Approximate values from a learned model for real and hypothetical materials

Calculations on ML SnS/NbN (100) with ML-r2SCAN+rVV10 yield an unrelaxed W_sep of 1.60 J/m².
Calculations on monolayer BiOBr on Ir(100) with ML-r2SCAN+rVV10 yield an unrelaxed W_sep of 0.71 J/m².
Calculations on ML ZrNCl/Sn (100) with ML-r2SCAN+rVV10 yield an unrelaxed W_sep of 0.29 J/m².
With ML-r2SCAN+rVV10, we obtain for ML PbI2/TaN (100) an unrelaxed W_sep of 1.66 J/m².
Calculations on ML Sb2Te3/Zn (0001) with ML-r2SCAN+rVV10 yield an unrelaxed W_sep of 0.49 J/m².
With ML-r2SCAN+rVV10, we obtain for ML Bi2Se3/Td-MoTe2 an unrelaxed W_sep of 0.26 J/m².
With ML-r2SCAN+rVV10, we obtain for monolayer PdSe2 on RuAl(110) an unrelaxed W_sep of 3.59 J/m².
Calculations on ML MoS2/Rh (110) with ML-r2SCAN+rVV10 yield an unrelaxed W_sep of 1.90 J/m².